compound & symmetry & case & theory & result \\
\hline
Sr2ZnCu2GeF12 & P21 & (100) surface, from the bulk band edges & ML-DFT (r2SCAN) & ionization energy 4.69 eV \\
Np2Re2MoIrCl18 & Fmm2 & - & ML-hybrid DFT (HSE06) & predicted band gap 1.79 eV \\
Tb2Ni2Sn & Cmmm & (010) surface & an ML model of the study of adsorption in HSE06 (starting from r2SCAN's structures) & adsorption energy of OH by HSE06 -1.65 eV \\
Sr3Ag8Zn3 & C2/m & - & ML-r2SCAN+rVV10 & shear modulus 18.7 GPa \\